At the ML-r²SCAN level, trigonal Nb₃ZrO [#156] shows a shear modulus G of 64 GPa.
At the ML-r²SCAN level, hexagonal Pd₆InCr₉Al₃Y [#186] shows a shear modulus G of 58 GPa.
At the ML-r²SCAN level, tetragonal FeZr₂As₄ [#115] shows a shear modulus G of 58 GPa.
At the ML-r²SCAN level, tetragonal Zn₆IrLa [#123] shows a shear modulus G of 28 GPa.
According to ML-r²SCAN, orthorhombic Al₂Ti₃Y₇O₈ [#63] has a shear modulus G of 80 GPa.
At the ML-r²SCAN level, Pt2TaO6 [P42/mnm] shows a shear modulus G of 73 GPa.
According to ML-PBEsol, Gd2Hf4Zn2N7 [P4mm] has a shear modulus G of 123 GPa.
At the ML-r²SCAN level, cubic CoEuNaH₆ [#216] shows a shear modulus G of 32 GPa.
According to ML-r²SCAN, orthorhombic Rh₂Pd₁₁NiNb₂Sc₈ [#65] has a shear modulus G of 42 GPa.
According to ML-r2SCAN+U, Na2Co(NO3)4 [P21/c] has a shear modulus G of 12 GPa.
At the ML-PBEsol level, Ti3Co2In4 [P-6] shows a shear modulus G of 56 GPa.
According to ML-r²SCAN, orthorhombic Ba₃Ni₂O₈ [#29] has a shear modulus G of 32 GPa.